Estimated by a model fitted to DFT

crystal, space group, system, functional, remark, result
"crystalline InGaZnO4, with Ga and Zn ordered in rows", -, "He in interstitial configuration, q = +2", ML-estimated r2SCAN, -, migration barrier 1.25 eV
alpha-CaF2, -, Li_Ca-Zn_Ca pair, ML-predicted HSE06, -, neutral complex dissociation energy 0.62 eV
quartz-type GeO2, -, F on O's site next to Na on Ge's site, ML-predicted HSE06, shallow levels aren't counted, thermodynamic charge transition level (-1/-2) from the valence band 2.59 eV
YOF, R-3m, "S_int in charge state 0, rhombohedral", ML-estimated r2SCAN, -, long-range migration barrier 1.05 eV